Machine-learning estimates, not calculations

| crystal | symmetry | case | theory | result |
|---|---|---|---|---|
| 4H-SiC | P63mc | one B atom in place of a host C atom with substitutional Nb on the C site as its nearest neighbour | ML-predicted HSE06 | binding energy of the +1 complex 0.96 eV |
| HfZrO4 | Pc | nearest-neighbour pair of the Zn-on-Zr substitution and Ge occupying one Zr site, an ordered alloy | surrogate HSE06 | fixed-charge binding energy (q = -2) 0.35 eV |